Estimated by a model fitted to DFT

ML-estimated DFT-HSE06 predicts that I_i diffusion in 3C-carborundum (F-43m) (neutral) has a migration barrier of 1.36 eV.
estimated DFT-HSE06 gives Te migration by the interstitial mechanism in Si2N2O (Cmc21) (orthorhombic, charge +2) a migration barrier of 1 eV.
ML-estimated DFT-HSE06 predicts that Mn_i diffusion in zinc-blende ZnSe (F-43m) (+2 charge state) has a migration barrier of 0.71 eV.
estimated DFT-r2SCAN gives C_i diffusion in α-quartz germanium oxide (P3121) (+4 charge state) a migration barrier of 1.4 eV.
surrogate DFT-r2SCAN predicts that S_i diffusion in rhombohedral lithium metatantalate (R3c) (-2 charge state) has a migration barrier of 1.21 eV.
ML-predicted DFT-HSE06 predicts that Co_i diffusion in diamond-cubic germanium (Fd-3m) (neutral) has a migration barrier of 0.14 eV.
ML-estimated DFT-r2SCAN gives I_i diffusion in diamond-cubic carbon (Fd-3m) (-1 charge state) a migration barrier of 5.45 eV.
ML-estimated DFT-r2SCAN predicts that N_i diffusion in rhombohedral lanthanum aluminum oxide (R-3c) (-1 charge state) has a migration barrier of 1.34 eV.
ML-estimated DFT-r2SCAN gives Pd migration by the interstitial mechanism in HfO2 (P21/c) (monoclinic, charge +3) a migration barrier of 3.5 eV.
estimated DFT-r2SCAN predicts that Ta_i diffusion in bixbyite scandium(III) oxide (Ia-3) (neutral) has a migration barrier of 2.12 eV.
ML-predicted DFT-HSE06 predicts that Cd_i diffusion in wurtzite aluminium nitride (P63mc) (+2 charge state) has a migration barrier of 0.96 eV.
ML-predicted DFT-r2SCAN gives Mn migration by the interstitial mechanism in TiO2 (P42/mnm) (rutile, charge +4) a migration barrier of 1.24 eV.
estimated DFT-HSE06 gives diffusion of Ga-site Na via Ga vacancies in wurtzite gallium(III) nitride (P63mc) (-5 charge state) a migration barrier of 2.29 eV.
ML-DFT-HSE06 predicts that diffusion of In-site Re via In vacancies in bixbyite indium sesquioxide (Ia-3) (-2 charge state) has a migration barrier of 2.89 eV.
ML-predicted DFT-HSE06 predicts that Ta migration by the interstitial mechanism in InGaZnO4 (P2/m) (ordered crystalline, charge +2) has a migration barrier of 1.28 eV.
surrogate DFT-r2SCAN predicts that diffusion of Ga-site Si via Ga vacancies in zinc-blende gallium(III) phosphide (F-43m) (-2 charge state) has a migration barrier of 2.57 eV.
ML-predicted DFT-r2SCAN predicts that Ta_i diffusion in monoclinic zirconium oxide (P21/c) (+3 charge state) has a migration barrier of 2.4 eV.
ML-estimated DFT-r2SCAN predicts that diffusion of N-site Br via N vacancies in β-trisilicon tetranitride (P63/m) (-1 charge state) has a migration barrier of 4.92 eV.
surrogate DFT-r2SCAN predicts that Mn_i diffusion in zinc-blende boron monoarsenide (F-43m) (+3 charge state) has a migration barrier of 2.07 eV.
ML-DFT-r2SCAN gives diffusion of Si-site Sn via Si vacancies in C54 titanium disilicide (Fddd) a migration barrier of 1.1 eV.
surrogate DFT-r2SCAN gives Ba migration by the interstitial mechanism in WSe2 (P63/mmc) (bulk 2H, charge +2) a migration barrier of 1.68 eV.
ML-estimated DFT-HSE06 gives Nb_i diffusion in corundum aluminium oxide (R-3c) (+1 charge state) a migration barrier of 3.24 eV.
ML-predicted DFT-r2SCAN gives Br_i diffusion in wurtzite beryllia (P63mc) (+1 charge state) a migration barrier of 1.7 eV.
surrogate DFT-r2SCAN predicts that Fe migration by the interstitial mechanism in SnO (P4/nmm) (tetragonal, charge +1) has a migration barrier of 0.56 eV.
ML-predicted DFT-r2SCAN gives diffusion of O-site Se via O vacancies in α-quartz silicon dioxide (P3221) (+2 charge state) a migration barrier of 3.86 eV.